These calculated values have been blurred a little, so none is exact

| Compound | Space group | Case | Theory | Remark | Result |
|---|---|---|---|---|---|
| HfZrO4 | Pc | La-on-Hf substitution as a nearest neighbour of a vacant O site, an ordered alloy | approximate HSE06 | - | thermodynamic -1/-2 level above the valence band 5.14 eV |
| diamond cubic Si | - | Ge at a site normally held by Si and substitutional N on the Si site on neighbouring sites | approximate HSE06 | - | complex binding energy for total charge 0 0.04 eV |
| α-quartz SiO2 | P3221 | B in place of one Si atom paired with Hf substituting for Si | approximate HSE06 | - | ε(0/-1) − E_V 1.94 eV |
| β-Si3N4 | P63/m | Al on Si's site next to Si on N's site | approximate HSE06 | Al_Si–Si_N(+4) may not be converged | binding energy (attraction positive) for Al_Si(0) + Si_N(+2) + 2 h⁺ → Al_Si–Si_N(+4) 3.66 eV |
| monoclinic ZrO2 | P21/c | F_O-Sc_Zr pair | approximate HSE06 | - | +1/0 ionization level above the VBM 0.65 eV |
| wurtzite AlN | - | substitutional Y on the Al site with Hf on the Al sublattice as its nearest neighbour | approximate HSE06 | - | binding energy (positive if they attract) (Hf_Al(0) + Y_Al(0) → Hf_Al–Y_Al(0)) 0.68 eV |
| wurtzite ZnO | - | Al at a Zn site next to a vacant Zn site | approximate HSE06 | - | ε(0/-1) above the valence band maximum 0.94 eV |
| m-HfO2 | - | nearest-neighbor pair of an extra, interstitial oxygen atom and niobium substituting for hafnium | approximate HSE06 | the host may rearrange around Nb_Hf–O_i(-3) | binding energy for Nb_Hf(-1) + O_i(-2) → Nb_Hf–O_i(-3) -0.29 eV |
| Ge | Fd-3m | Sn_Ge–V_Ge pair in charge state -1, diamond-cubic, unpaired electrons: 1 | approximate r2SCAN | At the lowest form or the saddle a carrier is only weakly bound, and spreads over much of the supercell; The program warned of excitonic_instability at the lowest form or on the highest hop, so an electronic state may not be the lowest | kinetic barrier to long-range diffusion (in all three dimensions) 0.89 eV |
| rutile TiO2 | - | F_O-V_O pair | approximate HSE06 | sensitive to the host's soft mode | location of ε(+1/0) above the valence band edge 3.63 eV |
| BN | P63/mmc | Cu in interstitial configuration carrying total charge +1, hexagonal | approximate HSE06 | The lowest form's or the saddle's largest moves, in the smaller cell and then in HSE06, add up to over 0.8 Å, so HSE06's value is less sure | migration energy (within the (0 0 1) plane) 0.33 eV |
| cubic InP | F-43m | beryllium in place of one indium atom next to a H_i interstitial | approximate HSE06 | - | binding energy with pair and constituents neutral 2.39 eV |